Q: What does ML-DFT-r2SCAN give for a dilute Cu solute in Ir in Fm-3m?
A: The solution energy relative to the elemental solute is 0.5 eV.